Surrogate-model predictions

Zr$_{2}$InN(0001)/LaTe(100) | ML-predicted r²SCAN+rVV10 | work of separation: 1.7 J/m²
Sr(001) on AlN(10−10) (wurtzite structure) | ML-predicted r²SCAN+rVV10 (remark: this method failed its lab check) | work of separation: 1.4 J/m²
Fm-3m K2S(110) on Pbca HfO2(010) | ML-predicted r²SCAN+rVV10 | work of separation: 0.9 J/m²
Al(111)/FeNi$_{3}$(100) | ML-predicted r²SCAN+rVV10 | work of separation: 4.7 J/m²
GaSe(0001) (P6$_{3}$/mmc)/CuRhO$_{2}$(10$\bar{1}$4) | ML-predicted r²SCAN+rVV10 | work of separation: 0.3 J/m²
P4/mmm PdHg(101) on C2/m NbTe2(20-1) | ML-predicted r²SCAN+rVV10 | work of separation: 1 J/m²
Pt$_{2}$Si(112)/VN(100) | ML-predicted r²SCAN+rVV10 | work of separation: 1.6 J/m²
Sr$_{2}$In$_{2}$O$_{5}$(100)/RbH(110) | ML-predicted r²SCAN+rVV10 | work of separation: 1.7 J/m²
Fm-3m TaC(100) on Cmcm CaTi2O4(001) | ML-predicted r²SCAN+rVV10 | work of separation: 1.7 J/m²
PtCoO$_{2}$(0001)/AgYTe$_{2}$(101) | ML-predicted r²SCAN+rVV10 (remark: this method failed a lab check: work of separation) | work of separation: 3.1 J/m²
TiB(101)/TlSbTe$_{2}$(11$\bar{2}$0) | ML-predicted r²SCAN+rVV10 (remark: this method failed a lab check: work of separation) | work of separation: 2.4 J/m²
Fm-3m Mg2Sn(111) on F-43m GaAs(111)A | ML-predicted r²SCAN+rVV10 | work of separation: 1.1 J/m²
WSi$_{2}$(001)/NbSi$_{2}$(10$\bar{1}$0) | ML-predicted r²SCAN+rVV10 | work of separation: 3.4 J/m²
Tl(0001) on VB(101) (CrB structure) | ML-predicted r²SCAN+rVV10 (remark: this method has passed no lab check, and failed one on pairs that react) | work of separation: 1.7 J/m²
SrSnO$_{3}$(010)/CuGaO$_{2}$(01$\bar{1}$2) | ML-predicted r²SCAN+rVV10 | work of separation: 2 J/m²
P$_{2}$O$_{5}$(100)/InGaP$_{2}$(100) [zincblende (110)] | ML-predicted r²SCAN+rVV10 | work of separation: 0.3 J/m²
CuSe$_{2}$(001)/NaHoS$_{2}$(10$\bar{1}$4) | ML-predicted r²SCAN+rVV10 (remark: this method failed a lab check: work of separation) | work of separation: 0.5 J/m²
Fd-3m YNi2(110) on Pm-3m BaNbO3(111) | ML-predicted r²SCAN+rVV10 | work of separation: 2.8 J/m²
CuPd(110)/Mg-ended MgB$_{2}$(0001) (aluminium diboride type) stack | ML-predicted r²SCAN+rVV10 (remark: this method has passed no lab check, and failed one on pairs that react) | work of separation: 3.5 J/m²
body-centered cubic W(110)/Ga$_{2}$S$_{3}$(010) | ML-predicted r²SCAN+rVV10 (remark: this method failed a lab check: work of separation) | work of separation: 1.8 J/m²
Co$_{2}$MnSi(110)/AgAlTe$_{2}$(101) | ML-predicted r²SCAN+rVV10 (remark: this method failed a lab check: work of separation) | work of separation: 1.5 J/m²
PtIn$_{2}$(111)/Nb$_{4}$O$_{5}$(101) | ML-predicted r²SCAN+rVV10 | work of separation: 1.7 J/m²
Ta$_{2}$Si(112)/CsCuO(110) | ML-predicted r²SCAN+rVV10 (remark: this method failed a lab check: work of separation) | work of separation: 1.1 J/m²
MnTe(10$\bar{1}$0)/SrZn$_{2}$As$_{2}$(10$\bar{1}$1) | ML-predicted r²SCAN+rVV10 | work of separation: 0.4 J/m²
Fe$_{3}$O$_{4}$(100)/cubic GeTe(100) | ML-predicted r²SCAN+rVV10 (remark: this method failed a lab check: work of separation) | work of separation: 1.1 J/m²
TaIr$_{3}$(110)/Dy$_{2}$O$_{2}$Te(103) | ML-predicted r²SCAN+rVV10 (remark: this method failed a lab check: work of separation) | work of separation: 2.2 J/m²
K(110) on WB(112) (α-MoB structure) | ML-predicted r²SCAN+rVV10 (remark: this method has passed no lab check, and failed one on pairs that react) | work of separation: 1.2 J/m²
YGe$_{3}$(010)/Pd$_{20}$Te$_{7}$(01$\bar{1}$2) | ML-predicted r²SCAN+rVV10 | work of separation: 2.9 J/m²
Na(110)/Si$_{2}$CN$_{4}$(100) | ML-predicted r²SCAN+rVV10 (remark: this method failed a lab check: work of separation) | work of separation: 1.1 J/m²
AuZn(110)/rock-salt NbN(100) | ML-predicted r²SCAN+rVV10 | work of separation: 1.7 J/m²
LaCuOS(001)/LiI(100) | ML-predicted r²SCAN+rVV10 | work of separation: 0.8 J/m²
P4132 Nb3Al2C(110) on Fd-3m Bi2Ru2O7(110) | ML-predicted r²SCAN+rVV10 | work of separation: 3.8 J/m²